# Predictions of a model fitted to DFT (not calculations)

ML-r2SCAN with HSE06 band edges predicts that the Ti4P3/H-terminated diamond(100) contact (remark: this method failed a lab check) has a φ_Bn of 4.91 eV.
ML-r2SCAN with HSE06 band edges predicts that the Y5Sn3/4H-SiC(000-1) contact (remark: this method failed a lab check) has a φ_Bn of 1.72 eV.
ML-r2SCAN with HSE06 band edges gives the Ir/β-Ga2O3(-201) contact (remark: this method failed a lab check) a φ_Bn of 1.07 eV.
ML-r2SCAN with HSE06 band edges gives Ni3Sn4 on CdTe(110) (remark: this method failed a lab check) a φ_Bn of 0.31 eV.
ML-r2SCAN with HSE06 band edges predicts that AuCu3 on H-terminated diamond(001) (remark: this method failed a lab check) has a φ_Bn of 4.91 eV.
ML-r2SCAN with HSE06 band edges predicts that the Zn/H-terminated diamond(111) contact (remark: this method failed a lab check) has a φ_Bn of 4.85 eV.
ML-r2SCAN with HSE06 band edges predicts that the CuS2/6H-SiC(0001) contact (remark: this method failed a lab check) has a φ_Bn of 0.45 eV.
ML-r2SCAN with HSE06 band edges predicts that the Zr3Ga2/Si(100) contact (remark: this method failed a lab check) has a φ_Bn of 0.22 eV.
ML-r2SCAN with HSE06 band edges predicts that LuSi on N-terminated diamond(001) (remark: this method failed a lab check) has a φ_Bn of 3.46 eV.
ML-r2SCAN with HSE06 band edges predicts that the ErSi/ZnO(10-10) contact (remark: this method failed a lab check; 4f levels left out) has a φ_Bn of -0.31 eV.
ML-r2SCAN with HSE06 band edges gives the PdSn/4H-SiC(000-1) contact (remark: this method failed a lab check) a φ_Bn of 1.40 eV.
ML-r2SCAN with HSE06 band edges gives the TaSi2/GaN(000-1) contact (remark: this method failed a lab check) a φ_Bn of 0.08 eV.